Estimated by a model fitted to DFT

ZrO2, I(i) in charge state -1, monoclinic by ML-estimated r2SCAN => migration energy 1.77 eV
zinc-blende ZnTe, interstitially diffusing W in charge state +6 by ML-r2SCAN => migration barrier 2.06 eV
monoclinic HfO2, +3 state of interstitially diffusing Fe by ML-estimated r2SCAN => migration barrier 3.34 eV
GeO2 (P42/mnm), Te migration by the vacancy mechanism, rutile, on O's site, paired with a vacancy of O, charge 0 by estimated r2SCAN => hopping barrier for long-range diffusion 3.84 eV
SiC, W in interstitial configuration in the +3 charge state, 3C by ML-predicted HSE06 => energy barrier for diffusion (excluding formation) 2.4 eV
ZnO, interstitial In atoms carrying total charge +3, wurtzite by ML-estimated r2SCAN => migration enthalpy 1.11 eV
ZnSe (F-43m), Si migration by the interstitial mechanism, zinc-blende, charge -2 by ML-predicted HSE06 => activation energy for migration 0.97 eV
AlN, interstitial Pt atom in charge state +2, wurtzite by surrogate r2SCAN => migration barrier 1.62 eV
Ge, Si_Ge + V_Ge complex [-1], diamond-cubic by ML-estimated r2SCAN => hopping barrier for long-range diffusion 1.09 eV